Estimated by a model fitted to DFT

[ML-predicted HSE06] HfO2 (Pca21), Be on Hf's site next to interstitial O: complex binding energy, Be_Hf(+1) + O_i(0) → Be_Hf–O_i(+1) = 2.06 eV